# Properties predicted by machine learning for real and hypothetical materials (not first-principles results)

ML-r2SCAN+D4 gives the (106) In3CuP2S2 surface (P-4m2) a valence band maximum below the vacuum level of 5.07 eV.

ML-HSE06 + spin-orbit coupling predicts that the Ge–GaAs0.625P0.1875Sb0.1875 heterointerface, (001) orientation, at the in-plane lattice constant of GaAs (remark: this method failed a lab check) has a conduction-band offset (second layer minus the first layer) of 0.10 eV.

ML-r2SCAN meta-GGA gives MgSiAsP (Cc) a conduction-band effective mass of 0.35 mₑ.

ML-r2SCAN+rVV10 gives Zr2Ru4NbGe (P4/mbm) a heat of formation of -0.57 eV atom⁻¹.